* Ti5CaC4 [R-3]: ML-DFT-r2SCAN plasma energy ħω_p 2.42 eV
* monolayer MoSe2 on Td-MoTe2: ML-r²SCAN+rVV10 with HSE06 band edges (remark: this method failed a lab check) n-type Schottky barrier height 0.94 eV
* 1L MoSi₂N₄ in contact with Sc(101̄0): ML-r²SCAN+rVV10 rigid work of separation 0.48 J m-2
* Mg2Al5Ni5Sn3Ru5 [Pnma]: ML-DFT-r2SCAN plasma energy ħω_p 2.69 eV
* ZrCo₄Ir [P4/mmm, No. 123]: ML-DFT-r2SCAN formation energy -0.17 eV per atom
* InGaAs (In fraction 0.9375)/Al₀.₂₅Ga₀.₇₅As₀.₂₅Sb₀.₇₅ heterojunction on GaAs(110): ML-HSE06 with spin–orbit coupling (remark: this method failed a lab check) valence band lineup (In₀.₉₃₇₅Ga₀.₀₆₂₅As measured from Al₀.₂₅Ga₀.₇₅As₀.₂₅Sb₀.₇₅) -0.43 eV
* Lu₂Cu₄SnGe₃ [P422, No. 89]: ML-DFT-r2SCAN modulus of rigidity (G) 47.4 GPa
* rhombohedral RbLaO₂(0001) deposited on tetragonal InGaP₂(100) [zincblende (110)]: ML-r²SCAN+rVV10 with HSE06 band edges valence band lineup (RbLaO₂ measured from InGaP₂) 0.77 eV
* NaMgAlF₆ [P321, No. 150]: ML-DFT-r2SCAN high-frequency relative permittivity 1.87
* cubic CoSi(110) contact on β-ZrMo₂O₈(001): ML-r²SCAN+rVV10 with HSE06 band edges (remark: this method failed a lab check) n-type Schottky barrier height 0.42 eV
* Y4SbTe3 [Cmmm]: ML-r²SCAN+rVV10 formation energy -1.55 eV per atom
* W₂OS₃ [Pm, No. 6], W monovacancy: ML-r²SCAN+rVV10 with HSE06 band edges (remark: further charges may be stable) (-/0) thermodynamic transition level above the valence band edge 0.42 eV